Machine-learning estimates, not calculations

formula; space group; case; method; remark; result
θ-Al2O3; -; W on Al's site next to interstitial H; ML-estimated HSE06; shallow levels aren't counted; transition level above valence band (-1/-2) 6.45 eV
β-Ga2O3; -; 1NN complex of the Fe-on-Ga substitution with one C atom in place of a host O atom; estimated HSE06; shallow levels aren't counted; transition level above valence band (0/-1) 3.59 eV
sinoite (Si2N2O); -; nearest-neighbour configuration of Sr substituting for Si and substitutional N on the O site; ML-HSE06; shallow levels aren't counted; position of the -1/-2 level above the VBM 3.39 eV
zinc-blende SiGe; F-43m; Sc on Si's site next to interstitial Fe, an ordered alloy; estimated HSE06; shallow levels aren't counted; +1/0 level relative to the VBM 0.02 eV
wurtzite ZnO; -; Al on the Zn site paired with a C atom occupying a Zn site; ML-estimated HSE06; shallow levels aren't counted; transition level for +3/+1 relative to the VBM 1.82 eV
tetragonal SnO; -; C substituting for O paired with a Sn vacancy; ML-estimated HSE06; shallow levels aren't counted; +4/+3 ionization level above the VBM 0.24 eV
C; Fd-3m; Bi on C's site next to Si on C's site; estimated HSE06; shallow levels aren't counted; transition level above valence band (0/-1) 3.56 eV
4H-SiC; -; single Al atom replacing Si in the first coordination shell of an extra N atom between lattice sites; ML-predicted HSE06; shallow levels aren't counted; location of ε(+2/+1) above the valence band edge 0.15 eV
2H-MoS2; P63/mmc; single Na interstitial next to Zn on the Mo sublattice; ML-estimated HSE06; shallow levels aren't counted; 0/-1 charge-state transition energy above the VBM 0.17 eV
HfZrO4; Pc; complex of substitutional yttrium on the zirconium sublattice and interstitial manganese, an ordered alloy; surrogate HSE06; shallow levels aren't counted; transition level for 0/-1 relative to the VBM 3.79 eV
α-quartz GeO2; P3121; S on O's site next to Te on O's site; ML-HSE06; shallow levels aren't counted; transition level above valence band (+2/+1) 2.01 eV
zinc-blende GaAs; -; nearest-neighbor pair of substitutional Li on the Ga sublattice and substitutional B on the Ga sublattice; ML-predicted HSE06; shallow levels aren't counted; thermodynamic -1/-2 level above the valence band 0.36 eV